compound  space group  method  energy of the lowest non-ferromagnetic order relative to the ferromagnetic state [meV per magnetic atom]
Mg3Ta2Re4O12  Pbcn  ML-r2SCAN+U  -77
vanadium iron oxide (V4Fe6O15)  #15  ML-HSE06  -103
NaLi6Eu4Cu8O24  #25  ML-r2SCAN  -2
Y2CuZn3 intermetallic  #8  ML-r2SCAN  3